ML-r2SCAN predicts that amorphous Si75Ca25 oxynitride with 9% N (remark: a learned potential made the glass) has a dielectric constant κ (static) of 6.62.